A machine-learned model estimated all of the following values to approximate the stated functional; they are not calculations or measurements. Some random noise has been added.

For reference, the ML-estimated r2SCAN segregation energy per atom (most stable interface position minus a position inside the semiconductor) for substitutional carbon on the Si site at the CoSi2/Si (111) interface (remark: an idealized interface) is 0.5 eV.
For the interstitial detachment energy (cost of moving the added interstitial far from the cluster, all species neutral) for tantalum at an interstitial site attached to a complex of one vacancy and one B on adjoining lattice sites in diamond-cubic Ge (Fd-3m), the ML-estimated HSE06 value is 4.2 eV.
Using ML-estimated r2SCAN, we find that the minimum segregation energy (interface minus semiconductor interior, at the most favourable site) for an interstitial niobium atom at an interface site in the Mo3Ge (A15)/Ge (111) stack (remark: an idealized interface) is -2.8 eV.
The interfacial work of separation (both surfaces relaxed, impurity retained by the one that binds it more strongly) for the Au (111)/BaWO4 (001) (scheelite type) interface with carbon at a dose of 9.5e14 cm^-2 (remark: this method failed a lab check: a work of adhesion's change between two substrates), according to ML-estimated r2SCAN+rVV10, is about 0.61 J/m^2.
In the case of the Sb (0001)/Re-terminated ReB2 (0001) (rhenium diboride type) junction incorporating chromium at 1.14 monolayer coverage (remark: not checked against measurements), the relaxed film-substrate work of separation from ML-estimated r2SCAN is about 2.6 J/m^2.
In the case of a pair made of a vanadium interstitial and Ru incorporated on the Ge sublattice in zinc-blende SiGe (an ordered alloy), the complex binding energy (positive = bound) for neutral defects from ML-estimated HSE06 is 1.5 eV.
